Neural-network predictions for known or invented materials (not simulated directly)

ErPt2Al3 [#191]; ML-r²SCAN (remark: 4f levels left out); estimated fundamental gap including spin–orbit effects: 0.00 eV
Ca2Zr7O16 [#5]; ML-GW (G₀W₀@r2SCAN); estimated fundamental gap including spin–orbit effects: 6.14 eV